{"compound": "Zr2RhAl", "space_group": "Amm2", "system": "(100) surface", "method": "ML-r2SCAN meta-GGA", "surface energy [J m⁻²]": 1.73}
{"compound": "glassy Hf27.3La13.4O28.5N30.8", "method": "ML-r2SCAN+rVV10", "remark": "a learned potential made the glass", "Young's modulus (Y) [GPa]": 119}
{"compound": "SrBeSe2", "space_group": "Cm", "system": "at 300 K", "method": "ML-r2SCAN+rVV10", "isotopically pure κph [W/m-K]": 2.44}
{"compound": "KB4C2N3(111) surface", "space_group": "Amm2", "system": "from the bulk band edges", "method": "ML-r2SCAN meta-GGA", "E_vac − E_VBM [eV]": 4.32}
{"compound": "SbTe12SeI6", "space_group": "Cmc2_1", "system": "temp. 300 K", "method": "ML-r2SCAN+rVV10", "isotopically pure κph [W/m-K]": 0.34}
{"compound": "ZrTiS4 (zirconium titanium sulfide)", "space_group": "P-3m1", "method": "ML-r2SCAN+rVV10", "bulk modulus K [GPa]": 39.2}
{"compound": "interface of AlAs with InP (substrate: In0.75Al0.25As(001))", "method": "ML-HSE06 with spin–orbit coupling", "remark": "this method failed a lab check", "CBO (InP relative to AlAs) [eV]": -0.33}
{"compound": "CuSi2N3", "space_group": "Cc", "system": "copper antisite on the silicon site", "method": "ML-DD-RSH-CAM", "remark": "further charges may be stable", "(0/−) acceptor level above the valence band [eV]": 1.26}
{"compound": "Ru-Rh-Sn compound Ru12RhSn3", "space_group": "Pmmm", "method": "ML-r2SCAN meta-GGA", "Drude plasma energy ħΩ_p [eV]": 3.52}
{"compound": "Y2Se3 (yttrium selenide)", "space_group": "Imm2", "system": "yttrium antisite on the selenium site, under the most favorable growth conditions for the defect", "method": "ML-r2SCAN with HSE06 band edges", "remark": "further charges may be stable", "defect formation energy at mid-gap [eV]": 1.54}
{"compound": "Sr7Hf(BO3)6", "space_group": "R-3", "system": "substitutional niobium impurity at the hafnium site", "method": "ML-r2SCAN with HSE06 band edges", "remark": "further charges may be stable", "(+/0) donor level above the valence band [eV]": 3.26}
{"compound": "Ga3AsS3", "space_group": "Pmm2", "method": "ML-r2SCAN+rVV10", "predicted VBM–CBM gap [eV]": 1.35}
{"compound": "melt-quenched amorphous Fe-Ni-P (23 at.% Ni and 18 at.% P, balance Fe)", "method": "ML-r2SCAN meta-GGA", "remark": "a learned potential made the glass; the modulus is about 15% above a fully relaxed glass's", "Young's modulus (Y) [GPa]": 139}
{"compound": "KHf2N3 (potassium hafnium nitride)", "space_group": "Fddd", "method": "ML-r2SCAN meta-GGA", "predicted VBM–CBM gap [eV]": 1.76}
{"compound": "interface of InGaSb (6.25% In) with In0.8125Al0.1875As0.75Sb0.25 (substrate: InAs(110))", "method": "ML-HSE06 with spin–orbit coupling", "remark": "this method failed a lab check", "VBO (In0.0625Ga0.9375Sb relative to In0.8125Al0.1875As0.75Sb0.25) [eV]": 0.50}
{"compound": "glassy (Si0.52Zr0.48)O2", "method": "ML-r2SCAN+rVV10", "remark": "a learned potential made the glass", "Young's modulus (Y) [GPa]": 86}
{"compound": "glassy aluminum silicon zirconium boron oxide (Al0.47Si0.25Zr0.19B0.09O1.72)", "method": "ML-r2SCAN meta-GGA", "remark": "a learned potential made the glass", "static relative permittivity": 8.6}
{"compound": "Sc3Ni7Si4 (scandium nickel silicide)", "space_group": "C2/m", "method": "ML-r2SCAN meta-GGA", "bulk modulus K [GPa]": 165}
{"compound": "Ca0.5Pb0.5Zr0.5Hf0.5O3/BaSnO3 on Ba0.5Sr0.5TiO3(001)", "method": "an ML model of a dielectric-dependent hybrid with spin–orbit coupling", "remark": "this method failed a lab check", "CBO (BaSnO3 relative to Ca0.5Pb0.5Zr0.5Hf0.5O3) [eV]": -2.54}
{"compound": "bcc Cr", "system": "isolated Zr solute atom", "method": "ML-r2SCAN meta-GGA", "solution energy referenced to the solute's elemental chemical potential [eV]": 1.79}
{"compound": "interface of β-AlIn0.5Ga0.5O3 with β-(Al0.75Ga0.25)2O3 (substrate: β-Al1.5In0.25Ga0.25O3(001))", "method": "an ML model of a dielectric-dependent hybrid with spin–orbit coupling", "remark": "this method failed a lab check", "VBO (β-AlIn0.5Ga0.5O3 relative to β-Al1.5Ga0.5O3) [eV]": 0.45}
{"compound": "MnCuAg10Sn2Te6", "space_group": "Pmm2", "method": "ML-r2SCAN+rVV10", "heat of formation [eV per atom]": -0.07}
{"compound": "NaAgIn2S4", "space_group": "I-4", "method": "ML-r2SCAN+rVV10", "conduction-band effective mass [m_e]": 0.225}
{"compound": "Bi7Ir(PO4)8", "space_group": "P1", "method": "ML-r2SCAN+rVV10", "bulk modulus K [GPa]": 70}
{"compound": "Ba2VN3", "space_group": "Cmce", "system": "K on Ba's site", "method": "ML-DD-RSH-CAM", "remark": "further charges may be stable", "(0/−) acceptor level above the valence band [eV]": 0.51}
{"compound": "interface of Ba0.5Sr0.5Sn0.25Ge0.75O3 with La0.5Y0.5ScO3 (substrate: Sr0.5Pb0.5Hf0.75Sn0.25O3(001))", "method": "an ML model of a dielectric-dependent hybrid with spin–orbit coupling", "remark": "this method failed a lab check", "CBO (La0.5Y0.5ScO3 relative to Ba0.5Sr0.5Sn0.25Ge0.75O3) [eV]": 3.95}
{"compound": "CdZnTe2 (cadmium zinc telluride)", "space_group": "P-4m2", "system": "substitutional lithium impurity at the cadmium site", "method": "ML-r2SCAN+rVV10 with HSE06 band edges", "remark": "further charges may be stable", "(0/−) acceptor level above the valence band [eV]": 0.04}
{"compound": "Ta3Cr/HfSiO4 interface", "method": "ML-r2SCAN meta-GGA", "remark": "a learned potential made the glass", "unrelaxed work of adhesion [J m⁻²]": 2.21}
{"compound": "P21/c TaON(100) on Pbcn MgNb2O6(100)", "method": "ML-r2SCAN+rVV10", "remark": "this method failed a lab check", "work of separation per unit area [J m⁻²]": 1.21}
{"compound": "Rb3Na3Ce3PaGa3S14", "space_group": "P-1", "system": "Pa/Na site exchange, charge: 0", "method": "ML-r2SCAN+rVV10", "formation energy of a pair of neighbouring anti-site defects [eV]": 0.90}
{"compound": "In (101)–layered boron nitride-type BN (0001) interface", "method": "ML-r2SCAN+rVV10 with HSE06 band edges", "barrier height ΦBn [eV]": 2.68}
{"compound": "ZnPd(BO3)2", "space_group": "R-3", "method": "ML-r2SCAN+U+rVV10", "rigidity modulus [GPa]": 84}